# Estimates from a network trained on simulations for materials that may not exist (not simulated directly)

formula & space group & system & functional & remark & result \\
\hline
amorphous Sn69Fe31 oxynitride with 82% N & - & - & ML-r2SCAN+rVV10 & a learned potential made the glass & material density 6.28 g cm⁻³ \\
Sm$_2$Al$_3$MoRu$_2$O$_{13}$ & Fd$\bar{3}$m & - & ML-PBEsol+U & - & static dielectric constant ε$_0$ 18.0 \\
Nb$_2$O$_5$ & C2/m & Va$_{O}^{0}$, O-rich & ML-r2SCAN+rVV10 & - & ΔE$_f$ 4.41 eV \\
CdZrO$_3$ & Pnma & Va$_{Cd}$ & ML-HSE06 & further charges may be stable & E(0/-) - E$_{VBM}$ 0.78 eV \\
Zr$_4$PdRu$_3$Rh (001) & Cm & - & ML-r2SCAN & - & workfunction 4.05 eV \\
iron (110) on top of 4H-structured silicon carbide (10$\bar{1}$0) & - & - & ML-r2SCAN+rVV10 with HSE06 band edges & - & n-type Schottky barrier 1.52 eV \\
junction between gallium arsenide and aluminum antimonide (substrate: GaAs(001)) & - & - & ML-HSE06+SOC & this method failed a lab check & valence band discontinuity ΔE$_v$ (positive if higher in GaAs) -0.71 eV \\
MgCd$_3$Te$_4$ & P$\bar{4}$3m & Te$_{Cd}$ & ML-HSE06 & further charges may be stable & E(+/0) - E$_{VBM}$ 0.60 eV \\
Sr$_6$YFe(AlS$_3$)$_6$ & R$\bar{3}$ & - & ML-r2SCAN+U & - & K$_0$ 43.4 GPa \\
YAgGa$_3$ & I$\bar{4}$m2 & - & ML-r2SCAN & - & plasma energy 4.34 eV \\
AuSn (10$\bar{1}$1)/lead zirconate (011) & - & - & ML-r2SCAN+rVV10 with HSE06 band edges & this method failed a lab check & n-type Schottky barrier 1.19 eV \\
amorphous Mg96Nb4 oxide & - & - & ML-r2SCAN with HSE06's shift & a learned potential made the glass; this method failed a lab check & estimated Tauc gap 4.27 eV \\